Estimates, from a fitted model

Columns: ML-estimated band gap [eV]; ML-estimated Young's modulus [GPa]
CsLaGeSe₄ (P2₁, monoclinic): 2.53 28.5
AgBi₀.₉Br₆Cs₂Sb₀.₁: 2.14 23.2
Sr2Y0.8La0.2Ag5S6: 2.00 63
Cs₀.₂₆K₀.₇₄AlBr₄: 5.71 12.4
ErTe₂Ag (P-42₁m, tetragonal): 1.24 57
Ca₀.₈Ba₀.₂Ti₂O₅: 3.34 184
ZnHg₃(SeBr₂)₂: 2.17 24.6
Ca₀.₇Sr₀.₃N₂: 1.37 85
Si₀.₄₂Ge₀.₅₈: 0.98 138
CsKSiSe₃: 2.79 17.2
NdRh0.3Ni0.7O2: 1.19 160
As₂SrS₄: 2.32 37.5
Ag0.1Li1.9SrGeS4 (I-42m): 3.49 59
Li0.17Cu1.83ZnSnS4: 1.47 74
As₅IO₇: 3.16 38.9
AgPr₃O₅: 3.23 116
SrSi₀.₆B₅.₄ (Pm-3m, cubic): 1.25 263
NaCr₄·2H₂O: 1.64 116
CrBi4S8: 0.65 56
TbLuS3: 2.25 93
Cu₁.₈₅Zn₀.₅₂₈Hg₀.₁₃₂Cd₀.₄₄SnS₄.₁: 1.29 69
V₃S₁.₂Se₂.₈: 0.57 122
BiCr₀.₆₅Mn₀.₃₅O₃: 1.55 139
La₃KSiS₇: 3.16 69